{"compound": "Pd7Se4(110)/rhombohedral Ga2O3(0001), coincidence cell 2", "method": "ML-r²SCAN+rVV10 with HSE06 band edges", "remark": "this method failed a lab check", "n-type SBH [eV]": 2.0}
{"compound": "Co2AgGe2", "space_group": "R3m, rhombohedral", "system": "(11-20) facet", "method": "ML-RPBE", "CH3 adsorption energy using the revised PBE functional of Hammer, Hansen and Nørskov [eV]": 0.8}
{"compound": "amorphous Si51Ti22P18B9 oxide", "method": "ML-r²SCAN+rVV10", "remark": "a learned potential made the glass", "Young's modulus [GPa]": 59}
{"compound": "SrTm2RuH8", "space_group": "P-3m1, trigonal", "method": "ML-r2SCAN", "shear modulus of elasticity [GPa]": 46}
{"compound": "CeNb18As2Ir3Pd6", "space_group": "P21/m", "method": "ML-r2SCAN", "shear modulus of elasticity [GPa]": 72}
{"compound": "Ba2SrTl4Sn2Te9", "space_group": "R3m, rhombohedral", "system": "(0001) facet", "method": "ML-r2SCAN", "surface energy σ [J/m2]": 0.2}
{"compound": "CsWO2F3", "space_group": "Imma", "system": "F vacancy", "method": "an ML model of the study of a defect (r²SCAN, against HSE06's band edges)", "remark": "further charges may be stable", "mid-gap defect formation energy in the most favourable chemical-potential limit [eV]": -0.4}
{"compound": "two-layer CrLiP2Se6 slab", "method": "ML-r²SCAN+rVV10", "remark": "this method failed a lab check", "energy per unit area required to separate the layers [J/m2]": 0.25}
{"compound": "Pb3Ta4Se13", "space_group": "P-1", "method": "ML-HSE06", "estimated band gap [eV]": 0.8}
{"compound": "HfPtZn2", "space_group": "Cmcm, orthorhombic", "method": "ML-r2SCAN", "plasma frequency ω_p [eV]": 4.4}
{"compound": "amorphous Y62Ba21Ti17 oxide", "method": "ML-r²SCAN with HSE06's shift", "remark": "a learned potential made the glass; this method failed a lab check", "estimated Tauc gap [eV]": 4.7}
{"compound": "KInAs4", "space_group": "Fdd2, orthorhombic", "method": "ML-r2SCAN", "remark": "without LO-TO splitting", "highest Γ-point phonon frequency [1/cm]": 252}
{"compound": "amorphous Zn57B31Te12 oxide", "method": "ML-r²SCAN+rVV10", "remark": "a learned potential made the glass", "Young's modulus [GPa]": 70}
{"compound": "AgTa0.75Nb0.25O3–YScO3 heterointerface, strained to BiInO3 (001)", "method": "an ML model of a dielectric-dependent hybrid + spin-orbit coupling", "remark": "this method failed a lab check", "conduction band step from AgTa0.75Nb0.25O3 to YScO3 [eV]": 2.7}
{"compound": "silicon aluminum tantalum oxynitride glass (Si0.78Al0.17Ta0.05O1.031N0.606)", "method": "ML-r2SCAN", "remark": "a learned potential made the glass", "formation energy [eV per atom]": -2.2}
{"compound": "amorphous Sn60La30In10 oxide", "method": "ML-r2SCAN", "remark": "a learned potential made the glass", "static dielectric constant ε_0": 17}
{"compound": "Ta2WO6", "space_group": "P4_2/mnm, tetragonal", "system": "neutral v(O) center, O-rich", "method": "ML-r2SCAN", "formation enthalpy [eV]": 5.9}
{"compound": "Pt3RhAl4", "space_group": "P4/mmm", "method": "ML-r2SCAN", "resistivity ρ at 300 K [μΩ cm]": 10}
{"compound": "BaP2O6", "space_group": "P-31m, trigonal", "system": "neutral v(O) center, O-rich", "method": "ML-r2SCAN", "formation enthalpy [eV]": 5.0}
{"compound": "Ni2GaSb", "space_group": "Fm-3m, cubic", "method": "ML-r2SCAN", "ΔH_f [eV per atom]": -0.1}
{"compound": "Pnma GeSe(100) on Pnma CaZrO3(010)", "method": "ML-r²SCAN+rVV10 with HSE06 band edges", "valence band step from CaZrO3 to GeSe [eV]": 3.0}
{"compound": "SrMnOs5O10", "space_group": "Pna2_1, orthorhombic", "method": "ML-r²SCAN+U", "ΔH_f [eV per atom]": -1.4}
{"compound": "AlAsSb (Sb content 12.5%)–AlAsP (P content 87.5%) heterointerface, strained to GaAs (110)", "method": "ML-HSE06 + spin-orbit coupling", "remark": "this method failed a lab check", "valence band step from AlAs0.125P0.875 to AlAs0.875Sb0.125 [eV]": 0.6}
{"compound": "MgScSe2", "space_group": "R-3m, rhombohedral", "method": "ML-r2SCAN", "shear modulus of elasticity [GPa]": 45}
{"compound": "Ca9In4N10", "space_group": "R-3m, rhombohedral", "system": "v(N) center", "method": "ML-r²SCAN+rVV10 with HSE06 band edges", "remark": "further charges may be stable", "trap level E_t − E_v (-/0) [eV]": 1.6}
{"compound": "amorphous Al54Ta26La15Si5 oxide", "method": "ML-r2SCAN", "remark": "a learned potential made the glass", "formation energy [eV per atom]": -3.2}
{"compound": "SrWF6", "space_group": "P-31c, trigonal", "method": "ML-r2SCAN", "estimated band gap [eV]": 1.0}
{"compound": "RbKSiSe3", "space_group": "C2/m", "system": "Rb on Si's site, in the growth that favours it most", "method": "ML-r²SCAN+rVV10 with HSE06 band edges", "remark": "further charges may be stable", "defect formation energy E^f for a mid-gap Fermi level [eV]": 2.0}
{"compound": "NiHf11O24", "space_group": "P1, triclinic", "method": "ML-r2SCAN", "ΔH_f [eV per atom]": -3.5}
{"compound": "AuCr on amorphous SiO2", "method": "ML-r2SCAN", "remark": "a learned potential made the glass; this method failed a lab check", "effective gate work function φ_m,eff [eV]": 4.4}
{"compound": "SrNi2(PO4)2", "space_group": "P31m, trigonal", "method": "ML-PBEsol+U", "remark": "without LO-TO splitting", "highest Γ-point phonon frequency [1/cm]": 1136}
{"compound": "Co3Mo/amorphous HfO2", "method": "ML-r2SCAN", "remark": "a learned potential made the glass; this method failed a lab check", "effective gate work function φ_m,eff [eV]": 4.2}